# Output of a DFT surrogate for real and hypothetical materials

amorphous Ni<sub>87</sub>Si<sub>13</sub> / ML-DFT (r2SCAN) (remark: a learned potential made the glass) / volumetric mass density: 8.44 g/cm^3
AgCuZnSiTe<sub>4</sub> in I-4, H<sub>i</sub> center, under the most favorable growth conditions for the defect / ML-r2SCAN+rVV10 with HSE06 band edges (remark: further charges may be stable) / defect formation energy E^f for a mid-gap Fermi level: 1.59 eV
RuB2 in P6/mmm, (10-12) surface / ML-DFT (r2SCAN) / work function: 4.99 eV
2L-Nb<sub>3</sub>SiTe<sub>6</sub> / ML-r2SCAN+rVV10 (remark: this method failed a lab check) / interfacial work of separation: 0.360 J m-2
C in P6<sub>3</sub>/mmc, dilute O<sub>C</sub> center / ML-r2SCAN+rVV10 / enthalpy of solution from the pure element: 3.23 eV
K<sub>2</sub>SrThS<sub>4</sub> in P2/m / ML-r2SCAN+rVV10 / hole effective mass m<sub>h</sub>*: 1.53 mₑ
Sr<sub>3</sub>Al<sub>9</sub>NF<sub>36</sub> in Pm-3m, (100) surface plane / ML-DFT (r2SCAN) / valence band maximum below the vacuum level: 8.58 eV
YMnGaGe2 in I-4m2 / ML-DFT (r2SCAN) / formation enthalpy: -0.48 eV per atom
Hf5Si3 on diamond(111) / ML-r2SCAN with HSE06 band edges (remark: this method failed a lab check) / electron Schottky barrier: 4.11 eV
CdGeAs2 in I-42d, As vacancy / ML-DD-RSH-CAM (remark: further charges may be stable) / (0/−1) level relative to the valence band maximum: 0.22 eV
Rb2HgGeTe2S2 in C2, neutral Rb vacancy, Rb-rich / ML-r2SCAN+rVV10 / defect formation energy: 3.50 eV
La<sub>8</sub>Sc<sub>4</sub>Ge<sub>7</sub>BiP in P4/nbm / ML-DFT (r2SCAN) / predicted bandgap: 0.00 eV
In<sub>2</sub>NpBr<sub>6</sub> in P2<sub>1</sub>/c, V<sub>In</sub> migration, ion charge: 2, path: the easiest / ML-HSE06 on a learned potential's paths / migration energy: 0.65 eV
bcc Nb, dilute C impurity / ML-DFT (r2SCAN) / enthalpy of solution from the pure element: 0.25 eV
ZnInHgAsSe<sub>5</sub> in Imm2, at T = 300 K / ML-r2SCAN+rVV10 / isotopically pure lattice thermal conductivity: 0.75 W/mK
SrZr0.25Ti0.75O3/SrTiO3 on SrTiO3(001) / an ML model of a dielectric-dependent hybrid + SOC (remark: this method failed a lab check) / valence-band offset (first layer minus the second layer): -0.29 eV
CaZn<sub>3</sub>Te<sub>4</sub> in P-43m, at T = 300 K / ML-r2SCAN+rVV10 / isotopically pure lattice thermal conductivity: 2.47 W/mK
LuTiO<sub>3</sub> in P1 / ML-hybrid DFT (HSE06) / predicted bandgap: 2.02 eV
Mg2In5Pd18Au6 in R-3 / ML-DFT (r2SCAN) / elastic shear modulus: 42.9 GPa
Al3Pt on amorphous Al2O3 / ML-DFT (r2SCAN) (remark: a learned potential made the glass) / unrelaxed W<sub>ad</sub>: 1.81 J m-2
amorphous Si<sub>0.74</sub>Sc<sub>0.14</sub>Mg<sub>0.12</sub>O<sub>1.81</sub> / ML-DFT (r2SCAN) (remark: a learned potential made the glass) / formation energy per atom (ΔE<sub>f</sub>): -3.00 eV per atom
LuPa<sub>4</sub>PHCl in P-43m / ML-r2SCAN+rVV10 / formation enthalpy: -0.68 eV per atom
Au2Pb on InGaAs2(110) / ML-DFT (r2SCAN) / interfacial energy per unit area (γ<sub>int</sub>): 0.41 J m-2
amorphous Si<sub>0.62</sub>Al<sub>0.21</sub>Sr<sub>0.09</sub>B<sub>0.08</sub>O<sub>x</sub>N<sub>y</sub> (N/(N+O) = 0.56) / ML-r2SCAN+rVV10 (remark: a learned potential made the glass) / formation energy per atom (E<sub>form</sub>): -1.92 eV per atom